ML-DFT (PBEsol) gives Ag6AlSb (space group P4/mmm) an E_form of 0.00 eV/atom.